{"compound": "Sr3CuNiO6", "space_group": "#15", "system": "(130) surface plane, from the bulk band edges", "method": "ML-r²SCAN", "ionization energy [eV]": 4.18}
{"compound": "Ra6Nb3Zn2Cr3O22", "space_group": "#194", "method": "ML-r2SCAN+U and PBEsol+U", "electronic contribution to the dielectric constant": 7.07}